1. Li3Y3SnS8 (10-14) in R-3m: ML-r2SCAN+D4 E_vac − E_VBM 5.68 eV
2. W2MnB2 in Immm: ML-r2SCAN, quasi-harmonic to first order r2SCAN-calculated average linear thermal expansivity at T = 300 K 5.4 ppm/°C
3. NiSi2O5 (001) in P-1, from the bulk band edges: ML-DFT-r2SCAN E_vac − E_VBM 7.49 eV
4. La2Co2Ga in Immm: ML-DFT-r2SCAN Drude plasma frequency 2.69 eV
5. Mn3Zn2CdSb6 in P-3m1: ML-DFT-r2SCAN (remark: without LO-TO splitting) ω_max(Γ) 207 1/cm
6. Ca3Bi2Pd3O12 in Ia-3d: ML-r2SCAN, without spin-orbit coupling, over all directions conduction-band effective mass 1.75 mₑ
7. TiFe5Al2 (100) in P4/mmm: ML-DFT-r2SCAN E_vac − E_F 4.41 eV
8. In impurity in Ag at T = 550 K: ML-DFT-r2SCAN ΔG_seg at grain boundaries -0.13 eV